Sc5In2 (I4/mmm), (001) surface by ML-RPBE => DFT-RPBE CO adsorption energy -2.3 eV
Y₂TiSe₅ (001) (Pnma) by an ML model of the study of adsorption in HSE06+D4 (starting from r2SCAN's structures) => ΔE_ads(CO) at the HSE06-D4 level -0.7 eV
ZnIn10Ga2Ni2 (I4/mmm), (101) surface by ML-RPBE => DFT-RPBE CO adsorption energy -0.9 eV
UZn6Si (P4/mmm), (100) surface by ML-RPBE => RPBE adsorption energy of O -1.5 eV
SnZnIr2 (Cmcm), (110) surface by an ML model of the study of adsorption in HSE06+D4 (starting from r2SCAN's structures) => H* adsorption energy ΔE_ads (hybrid DFT, HSE06+D4) -0.8 eV
Cr4Co2Pd21Au9 (P-3), (0001) surface by ML-DFT (r2SCAN) => r²SCAN adsorption energy of F 0.6 eV
ZrMo₃B₂Co₂ (001) (Amm2) by ML-DFT (r2SCAN) => r²SCAN adsorption energy of O -2.3 eV
CuPSe (100) (Pnma) by ML-BEEF-vdW, on RPBE's structures => ΔE_ads of O* (DFT, BEEF-vdW) 1.3 eV
BaCoRu₂O₆ (101) (P4̄2m) by an ML model of the study of adsorption in HSE06+D4 (starting from r2SCAN's structures) => F* adsorption energy ΔE_ads (hybrid DFT, HSE06+D4) -1.0 eV
CrHf₃S₈ (011̄8) (R3̄m) by ML-RPBE => RPBE adsorption energy of N 1.0 eV
Zn₃Te₈ (101̄1) (R3̄) by ML-RPBE => RPBE adsorption energy of O 1.5 eV
Dy₄Ge₃Pd₉Pt₂ (101̄4) (R3̄m) by ML-DFT (r2SCAN) => ΔE_ads(OOH) at the r²SCAN level 1.9 eV
FeRhIr3B3 (Pmmm), (110) surface by ML-DFT (r2SCAN) => ΔE_ads(CO) at the r²SCAN level -2.0 eV
Ta₂SiC (112̄4) (P6₃/mmc) by ML-DFT (r2SCAN) => ΔE_ads(H₂O) at the r²SCAN level -1.1 eV
SrFeF₅ (001) (P2₁/c) by ML-DFT (r2SCAN) => r²SCAN adsorption energy of H 0.0 eV
BaNi2P4 (Immm), (112) surface by ML-RPBE => RPBE adsorption energy of H -0.1 eV